Surrogate-model predictions

compound & space group & case & functional & remark & result \\
\hline
Si & - & substitutional Pd next to substitutional Pd & surrogate HSE06 hybrid DFT & shallow levels aren't counted & transition level above valence band (+1/0) 0.27 eV \\
wurtzite AlN & P63mc & Cd on Al's site next to Hf on Al's site & ML-HSE06 hybrid DFT & - & binding energy (positive if they attract) (Cd_Al(0) + Hf_Al(+1) → Cd_Al–Hf_Al(+1)) 0.17 eV \\
α-quartz SiO2 & P3221 & C on Si's site next to Zn on Si's site & ML-HSE06 hybrid DFT & shallow levels aren't counted & transition level above valence band (-1/-2) 3.2 eV \\
zinc oxide (ZnO) & - & Fe diffusing interstitially, 2+ charge state & ML-HSE06 hybrid DFT & - & migration barrier 0.89 eV \\
hafnium oxide (HfO2) & Pca21 & substitutional Zr impurity at the Hf site next to an interstitial Cr atom & ML-estimated HSE06 hybrid DFT & - & binding energy (positive if they attract) (Zr_Hf(-1) + Cr_i(-3) → Zr_Hf–Cr_i(-4)) 0.14 eV \\
CuAu-type In0.5Ga0.5As & - & In on the As site next to a substitutional O impurity at the As site, compositionally ordered alloy & surrogate HSE06 hybrid DFT & shallow levels aren't counted & transition level above valence band (+1/0) 0.2 eV \\
m-ZrO2 & - & missing Zr atom next to an interstitial Cu atom & ML-estimated HSE06 hybrid DFT & - & binding energy (positive if they attract) (Fermi level at the conduction band's bottom) 1.62 eV \\
bixbyite In2O3 & Ia-3 & Lu on In's site next to interstitial Fe & ML-estimated HSE06 hybrid DFT & - & binding energy (positive if they attract) (between neutral defects) 0.05 eV \\